Machine-learning estimates, not calculations

Calculations on NdPdBi (110) covered by Ti2N (110) with surrogate r2SCAN+rVV10 (remark: this method failed a lab check: work of separation) yield a work of interfacial separation of 2.69 J m-2. With surrogate r2SCAN+rVV10, we obtain for Pm-3m NbRh3(110) on P63/mmc Mo2GaC(0001) a work of interfacial separation of 5.32 J m-2. With surrogate r2SCAN+rVV10, we obtain for Co2Al9 (101) covered by CuAu3 (110) a work of interfacial separation of 3.05 J m-2. Calculations on Ir(111) on Y2Si2O7(111) (thortveitite structure) with surrogate r2SCAN+rVV10 (remark: this method failed a lab check: a work of adhesion's change between two substrates) yield a work of separation (WoS) of 0.93 J m-2. Calculations on P63/mmc Ti2AlN(0001) on P-6m2 WN(0001) with surrogate r2SCAN+rVV10 yield a work of interfacial separation of 7.68 J m-2. Calculations on I41/amd LuVO4(100) on P-3m1 Pd3P2S8(0001) with surrogate r2SCAN+rVV10 yield a work of interfacial separation of 0.19 J m-2. With surrogate r2SCAN+rVV10, we obtain for F-43m CdSe(110) on Pnma LaInO3(001) a work of interfacial separation of 1.19 J m-2. With surrogate r2SCAN+rVV10, we obtain for RuO2 (110) covered by CuMnAs (100) a work of interfacial separation of 2.73 J m-2. Calculations on InGaAs2 (112) [zincblende (110)] covered by SrN6 (011) with surrogate r2SCAN+rVV10 yield a work of interfacial separation of 0.61 J m-2. With surrogate r2SCAN+rVV10, we obtain for Ti8Se3 (001) covered by Au (111) a work of interfacial separation of 2.93 J m-2. Calculations on Mo3B2 (110) covered by Sn (100) with surrogate r2SCAN+rVV10 yield a work of interfacial separation of 3.26 J m-2. Calculations on CaMg2As2 (10-11) covered by Sb2Se3 (101) with surrogate r2SCAN+rVV10 yield a work of interfacial separation of 0.49 J m-2. Calculations on MnIr (110) covered by TbZn (110) with surrogate r2SCAN+rVV10 yield a work of interfacial separation of 3.72 J m-2. Calculations on CaI2 (0001) covered by Ti3B4 (001) with surrogate r2SCAN+rVV10 (remark: this method failed a lab check: work of separation) yield a work of interfacial separation of 0.3 J m-2. With surrogate r2SCAN+rVV10, we obtain for CsS (010) covered by Ti2O3 (0001) (remark: this method failed a lab check: work of separation) a work of interfacial separation of 1.07 J m-2. With surrogate r2SCAN+rVV10, we obtain for Pm-3m VRh3(100) on Fm-3m Al(100) a work of interfacial separation of 5.21 J m-2.